Values estimated by a neural network for possibly hypothetical materials (not calculations).

1. LaMgNi2 (Pnma, no. 62): ML-r2SCAN volume-normalised absorption cross-section of a small spherical particle in water over 700–1350 nm 4.7 μm²/μm³
2. titanium(III) phosphide (Fm-3m, no. 225): ML-r²SCAN+rVV10 volume-normalised absorption cross-section of a small spherical particle in water over 700–1350 nm 9 μm²/μm³
3. LaYSe2 (R-3m, no. 166): ML-r2SCAN volume-normalised absorption cross-section of a small spherical particle in water over 700–1350 nm 10 μm²/μm³
4. SrCuIGa (R3m, no. 160): ML-r2SCAN volume-normalised absorption cross-section of a small spherical particle in water over 700–1350 nm 8.4 μm²/μm³
5. NiPt3Mn2 (P4/mmm): ML-r2SCAN volume-normalised absorption cross-section of a small spherical particle in water over 700–1350 nm 4.1 μm²/μm³
6. Mg5Sc5Ga2Pd8 (P3m1, no. 156): ML-r2SCAN volume-normalised absorption cross-section of a small spherical particle in water over 700–1350 nm 5.3 μm²/μm³
7. Pt8Cu2Co (C2/m, no. 12): ML-r2SCAN volume-normalised absorption cross-section of a small spherical particle in water over 700–1350 nm 2.5 μm²/μm³
8. Mg3Pd4 (I4/mmm, no. 139): ML-r2SCAN volume-normalised absorption cross-section of a small spherical particle in water over 700–1350 nm 4.5 μm²/μm³
9. CaNi3IrRh4 (Pmma, no. 51): ML-r2SCAN volume-normalised absorption cross-section of a small spherical particle in water over 700–1350 nm 2.9 μm²/μm³
10. Co3SiB (P4/mbm, no. 127): ML-r2SCAN volume-normalised absorption cross-section of a small spherical particle in water over 700–1350 nm 4.6 μm²/μm³
11. Ca2Cu3 (R-3m, no. 166): ML-r2SCAN volume-normalised absorption cross-section of a small spherical particle in water over 700–1350 nm 4.6 μm²/μm³
12. MgZr2H6 (P4mm): ML-r2SCAN volume-normalised absorption cross-section of a small spherical particle in water over 700–1350 nm 6.9 μm²/μm³
13. ErZnMg (P6_3/mmc, no. 194): ML-r2SCAN volume-normalised absorption cross-section of a small spherical particle in water over 700–1350 nm 6.6 μm²/μm³
14. As10S3 (R-3m, no. 166): ML-r²SCAN+rVV10 volume-normalised absorption cross-section of a small spherical particle in water over 700–1350 nm 3.0 μm²/μm³
15. Sc7Mn3PdSe2 (Cmmm, no. 65): ML-r²SCAN+rVV10 volume-normalised absorption cross-section of a small spherical particle in water over 700–1350 nm 7.0 μm²/μm³
16. Ca2Ru2Al (Immm, no. 71): ML-r2SCAN volume-normalised absorption cross-section of a small spherical particle in water over 700–1350 nm 5.0 μm²/μm³
17. La3Ni2Ge3 (Cmcm, no. 63): ML-r2SCAN volume-normalised absorption cross-section of a small spherical particle in water over 700–1350 nm 5.9 μm²/μm³
18. BaPdAuBi2 (P2_1/m, no. 11): ML-r²SCAN+rVV10 volume-normalised absorption cross-section of a small spherical particle in water over 700–1350 nm 7.8 μm²/μm³
19. ScHfTi (Cmcm, no. 63): ML-r2SCAN volume-normalised absorption cross-section of a small spherical particle in water over 700–1350 nm 4.7 μm²/μm³
20. Li2Co12P7 (P-6, no. 174): ML-r2SCAN volume-normalised absorption cross-section of a small spherical particle in water over 700–1350 nm 4.2 μm²/μm³
21. Mn2VRh6Au3 (Cm): ML-r2SCAN volume-normalised absorption cross-section of a small spherical particle in water over 700–1350 nm 2.7 μm²/μm³
22. YbYGa (Pnma, no. 62): ML-r2SCAN volume-normalised absorption cross-section of a small spherical particle in water over 700–1350 nm 5.1 μm²/μm³
23. TaNb2B6 (P6/mmm, no. 191): ML-r²SCAN+rVV10 volume-normalised absorption cross-section of a small spherical particle in water over 700–1350 nm 2.6 μm²/μm³
24. Ba6YGa3Cu12Sn9Ge (P4/mmm, no. 123): ML-r2SCAN volume-normalised absorption cross-section of a small spherical particle in water over 700–1350 nm 6.6 μm²/μm³